These calculated values have been blurred a little, so none is exact.

With exchange and correlation described by approximate r²SCAN, the E$_{rel}$ (lowest found at r = 4.17 Å, q = -1, zero at the nearest pair) for C on O's site next to F on O's site in monoclinic HfO2 (P21/c) is 0.15 eV.
Question: For the $\mathrm{C_{S}}$-$\mathrm{C_{S}}$ complex in 2H-WS$_{2}$ (P6$_{3}$/mmc), what is the (0/−1) thermodynamic transition level below the conduction band edge in approximate HSE06? Answer: 1.1 eV.
System: the $\mathrm{Sr_{Hf}}$-$\mathrm{Va_{O}}$ complex in monoclinic HfO$_{2}$ (P2$_{1}$/c); functional: approximate r²SCAN; (0/−1) thermodynamic transition level above the valence band edge: about 2.99 eV.
We consider a Mo$_{0.25}$W$_{0.75}$Te$_{2}$/HfS$_{2}$ van der Waals heterostructure (remark: unreliable, as it has next to no gap), for which the approximate r2SCAN+rVV10 with HSE06 band edges conduction-band offset (top layer minus the bottom layer) is about 1.41 eV.
Approximate r2SCAN+rVV10 ideal work of separation (unrelaxed) for monolayer SnS on IrTe2: about 0.1 J m⁻².
With approximate HSE06, the association energy (energy cost of separating the pair) for $\mathrm{Be_{In}}$′ + $\mathrm{C_{P}}$′ -> ($\mathrm{Be_{In}}$–$\mathrm{C_{P}}$)′′ for the $\mathrm{Be_{In}}$-$\mathrm{C_{P}}$ complex in InP is about -0.3 eV.
When hydrogen hopping between interstitial positions in ordered crystalline ZnGaInO$_{4}$ (P2/m, q = +1) is treated with approximate r²SCAN, the migration energy (E$_{m}$) parallel to [0 1 0] is 0.2 eV.
The approximate r²SCAN result for the migration barrier ΔE$_{m}$ in all three dimensions (upper limit) of H migration by the interstitial mechanism in Si2N2O (Cmc21, orthorhombic, charge -1) is about 2.2 eV.
In the approximate HSE06 description of Ca on Al's site next to Hf on Al's site in α-Al2O3 (R-3c), the (−1/−2) thermodynamic transition level below the conduction band edge is 0.7 eV.
Based on approximate r2SCAN (Ansatz, on VASP's structure, k points: 4), the ΔSBH for electrons for substitutional Al on Si site 3 of plane 2, with 4 Si nearest neighbors, in sample 4 of an amorphous Ni$_{0.50}$Si$_{0.50}$ contact to Si is estimated at 0.12 eV.
The approximate r2SCAN+rVV10 with HSE06 band edges prediction for the valence-band offset (bottom layer minus the top layer) of LaOBr on PtSTe (remark: this method failed a lab check: barrier for holes) is about 2.95 eV.
Approximate PBE0 puts the association energy (energy cost of separating the pair) for $\mathrm{Si_{Hf}}^{×}$ + $\mathrm{Ti_{Hf}}$′ -> ($\mathrm{Si_{Hf}}$–$\mathrm{Ti_{Hf}}$)′ for Si on Hf's site next to Ti on Hf's site in monoclinic HfO2 (P21/c) at -0.11 eV.
Result for the junction between GaAs$_{0.9375}$P$_{0.0625}$ and Al$_{0.4375}$Ga$_{0.5625}$As, strained to GaAs (001), approximate HSE06 + SOC level, valence-band offset (first layer minus the second layer): about 0.31 eV.
Note that the approximate r²SCAN interface segregation energy with respect to a bulk-like site in AlAs for Bi in place of As at the interface of AlAs on GaAs(001) (1.56×10¹⁴ per cm²) is about -0.4 eV.
The hole Schottky barrier for single-layer PdS$_{2}$ contacted by Al(110) (remark: this method failed a lab check: a barrier's change between two contacts, against spectra), according to approximate r2SCAN+rVV10 with HSE06 band edges, is about 1.45 eV.
For zinc-vacancy-assisted migration of zinc-site titanium in ZnO (q = 0), we find the approximate r²SCAN max. E$_{TS}$ over solute jumps to be about 1.43 eV.
If you need the change in the band offsets of AlN relative to GaN for Sb substituting for N at the AlN/GaN(0001) heterointerface (0.71×10¹⁴ cm⁻²), approximate r²SCAN gives about -0.09 eV.
